Learned estimates of DFT results for materials that may not exist (not simulated directly):

We ran ML-r²SCAN on NaLiSnF6 (space group P-1) and found that its hole mass is 19.5 m_e.
We ran ML-r²SCAN on HfTe7Se8O32 (space group P1, triclinic) and found that its hole mass is 5.3 m_e.